Calculated results with some random noise added

1. beta-Si3N4, Al_Si-B_Si complex: approximate HSE06 binding energy (attraction positive) for Al_Si(-1) + B_Si(0) → Al_Si–B_Si(-1) 0.27 eV